These calculated values have been blurred a little, so none is exact

When Ca on Y's site in cubic Y2O3 [Ia-3] is calculated with approximate HSE06 (remark: the host may rearrange around Ca_Y(+1)), the trap level E_t − E_v (0/+1) is 0.98 eV.

We ran approximate HSE06 on a native O interstitial complexed with a native O interstitial in low quartz (silica) and found that its trap level E_t − E_v (-2/-1) is 4.93 eV.

We ran approximate HSE06 on a N substitutional on O complexed with an Y substitutional on Zr in monoclinic HZO [Pc, no. 7] (an ordered alloy) and found that its trap level E_t − E_v (+1/+2) is 1.58 eV.

When a Fe substitutional on Ga complexed with a Mg substitutional on Ga in monoclinic gallium oxide is calculated with approximate HSE06, the trap level E_t − E_v (-1/0) is 0.94 eV.

We ran approximate HSE06 on a Li substitutional on Ga complexed with a Mg substitutional on Ga in wurtzite gallium nitride [P6₃mc, no. 186] (remark: the host may rearrange around Li_Ga–Mg_Ga(+1); the host may rearrange around Li_Ga–Mg_Ga(0)) and found that its trap level E_t − E_v (0/+1) is -0.02 eV.

When a Nb substitutional on Zr complexed with a Sr substitutional on Zr in monoclinic zirconia is calculated with approximate HSE06, the trap level E_t − E_v (-2/-1) is 4.22 eV.

When a Ge substitutional on Si complexed with a Ti substitutional on Si in 4H-silicon carbide is calculated with approximate HSE06, the trap level E_t − E_v (-1/0) is 2.49 eV.

When the P–vacancy pair in diamond-cubic germanium [Fd3̄m, no. 227] is calculated with approximate HSE06, the trap level E_t − E_v (-3/-2) is 0.59 eV.

When a Be substitutional on Ga complexed with a vacant Ga site in zinc-blende gallium antimonide is calculated with approximate HSE06, the trap level E_t − E_v (-3/-2) is 0.26 eV.

We ran approximate HSE06 on a vacant S site in zinc-blende ZnS [F4̄3m, no. 216] and found that its trap level E_t − E_v (-1/0) is 3.1 eV.

We ran approximate HSE06 on an O substitutional on N in cubic boron nitride [F4̄3m, no. 216] and found that its trap level E_t − E_v (-1/+1) is 4.97 eV.

When an interstitial N atom in diamond cubic silicon [Fd3̄m, no. 227] is calculated with approximate HSE06, the trap level E_t − E_v (-1/0) is 0.95 eV.

When a S substitutional on O complexed with an interstitial Cu atom in baddeleyite-type hafnium oxide is calculated with approximate HSE06 (remark: a level of S_O–Cu_i may be missing), the trap level E_t − E_v (-1/+1) is 5.12 eV.

When a Hf substitutional on Si complexed with a vacant N site in beta-silicon nitride is calculated with approximate HSE06, the trap level E_t − E_v (-2/-1) is 4.89 eV.

We ran approximate HSE06 on a Mg substitutional on Al complexed with a vacant O site in alpha-alumina and found that its trap level E_t − E_v (-1/0) is 4.76 eV.

When a substitutional B atom complexed with a substitutional B atom in cubic diamond (carbon) is calculated with approximate HSE06, the trap level E_t − E_v (-1/0) is 1.05 eV.

When a B substitutional on Al complexed with a vacant N site in w-aluminum nitride is calculated with approximate HSE06 (remark: B_Al–v_N can rearrange into a lower defect), the trap level E_t − E_v (0/+1) is 4.66 eV.

We ran approximate HSE06 on Re on W's site next to a vacancy of S in 2H-WS2 [P63/mmc] and found that its trap level E_t − E_v (-1/0) is 1.4 eV.

When Sn on Ge's site next to a vacancy of Ge in zinc-blende SiGe [F-43m] (an ordered alloy) is calculated with approximate HSE06 (remark: Sn_Ge–v_Ge(0) can rearrange into a lower defect; Sn_Ge–v_Ge(-1) can rearrange into a lower defect), the trap level E_t − E_v (-1/0) is 0.41 eV.

When an interstitial F atom in monoclinic IGZO [P2/m, no. 10] (an ordered alloy) is calculated with approximate HSE06 (remark: F_i can rearrange into a lower defect), the trap level E_t − E_v (-1/0) is 0.58 eV.

We ran approximate HSE06 on Mg on Ti's site next to interstitial H in anatase TiO2 [I41/amd] (remark: the host may rearrange around Mg_Ti–H_i(+1)) and found that its trap level E_t − E_v (-1/+1) is 0.95 eV.

We ran approximate HSE06 on a Ti substitutional on Hf complexed with an Y substitutional on Hf in tetragonal hafnium silicate [I4₁/amd, no. 141] and found that its trap level E_t − E_v (-3/-2) is 6.3 eV.

When a vacant Al site complexed with an interstitial H atom in zinc-blende aluminum arsenide [F4̄3m, no. 216] is calculated with approximate HSE06 (remark: v_Al–H_i can rearrange into a lower defect), the trap level E_t − E_v (-1/0) is 0.64 eV.

We ran approximate HSE06 on an interstitial H atom complexed with an interstitial H atom in cubic cuprous oxide [Pn3̄m, no. 224] and found that its trap level E_t − E_v (0/+1) is -0.01 eV.